# Approximate values from a learned model for known or invented materials (not first-principles results)

## Y4Si7 (space group P-6m2, No. 187)
ML-r2SCAN results
energy of cohesion: 5.05 eV atom⁻¹

## LiTiRhGe (space group F-43m, No. 216)
ML-r2SCAN results
energy of cohesion: 4.67 eV atom⁻¹

## Zr7B8Bi3 (space group R3m)
ML-r2SCAN results
energy of cohesion: 6.16 eV atom⁻¹

## Sc2Ag3Ge2Si3 (space group P4/mnc, No. 128)
ML-r2SCAN results
energy of cohesion: 4.03 eV atom⁻¹

## VCu2Bi (space group Pmm2, No. 25)
ML-r²SCAN+rVV10 results
energy of cohesion: 3.90 eV atom⁻¹

## Rb4NbBiMo6O24 (space group Immm, No. 71)
ML-r2SCAN results
energy of cohesion: 5.37 eV atom⁻¹

## V9Fe3Co7Pt (space group Cmcm, No. 63)
ML-r2SCAN results
energy of cohesion: 4.90 eV atom⁻¹

## BaWCO6 (space group Cmcm, No. 63)
ML-r2SCAN results
energy of cohesion: 6.23 eV atom⁻¹

## Rb14Li2CaAg30Au18 (space group P4/mmm, No. 123)
ML-r2SCAN results
energy of cohesion: 2.70 eV atom⁻¹

## Ba16Sb10P3 (space group I4/mmm, No. 139)
ML-r²SCAN+rVV10 results
energy of cohesion: 3.80 eV atom⁻¹

## Li2RuVO6 (space group R3m, No. 160)
ML-r2SCAN results
energy of cohesion: 5.12 eV atom⁻¹

## CuPb4S5 (space group Pm-3m, No. 221)
ML-r²SCAN+rVV10 results
energy of cohesion: 3.62 eV atom⁻¹

## Zr7TiP8O36 (space group P63mc)
ML-r2SCAN results
energy of cohesion: 6.40 eV atom⁻¹

## Mg5Tc2 (space group I4/mmm, No. 139)
ML-r2SCAN results
energy of cohesion: 2.91 eV atom⁻¹

## Al3V7Ga43Ag7 (space group P2/c, No. 13)
ML-r²SCAN+rVV10 results
energy of cohesion: 3.39 eV atom⁻¹

## Sc2Rh6Pa (space group Fm-3m, No. 225)
ML-r²SCAN+rVV10 results
energy of cohesion: 6.40 eV atom⁻¹